an ML model of a learned potential predicts that melt-quenched amorphous Ge0.07As0.28Se0.65 has a density ρ of 4.1 g/cm3.

an ML model of a learned potential gives amorphous Sb70Ti30 oxide a density ρ of 4.4 g/cm3.